According to ML-HSE06, Hf2CaSr2Li4N6 (No. 12) has an estimated energy gap of 2.7 eV. At the ML-HSE06 level, Tl3Sc2P5H10O20 (No. 62) shows an estimated energy gap of 5.8 eV. According to ML-HSE06, CrSc2Cs3Se6 (No. 15) has an estimated energy gap of 2.0 eV. According to ML-HSE06, Ag3CuGaAlSr3S8 (No. 129) has an estimated energy gap of 1.7 eV. According to ML-G0W0 with spin-orbit coupling, AlMgF5 (No. 14) has an estimated energy gap of 11.3 eV. At the ML-HSE06 level, PdHg2SiO6 (No. 148) shows an estimated energy gap of 1.9 eV. At the ML-DD-r²SCANH with spin-orbit coupling level, TlGeTe2 (P21/c) shows an estimated energy gap of 0.9 eV. According to ML-HSE06, Nb3CrTe6 (No. 182) has an estimated energy gap of 0.0 eV. At the ML-HSE06 level, VIr3S5 (No. 193) shows an estimated energy gap of 0.0 eV. At the ML-HSE06 level, Sc7Te14Pb3Au (Cmc21) shows an estimated energy gap of 1.0 eV. At the ML-HSE06 level, Y7As3Se6 (P4/mmm) shows an estimated energy gap of 0.3 eV. At the ML-HSE06 level, LiSbB (No. 62) shows an estimated energy gap of 1.0 eV. According to ML-HSE06, TiZrYLiO6 (No. 14) has an estimated energy gap of 5.0 eV. According to ML-HSE06, Y3NbV3OsSb16 (Pm) has an estimated energy gap of 0.0 eV. According to ML-HSE06, PdCs4As2S8 (No. 2) has an estimated energy gap of 2.8 eV. According to ML-HSE06, TlCs3As2 (No. 72) has an estimated energy gap of 0.9 eV.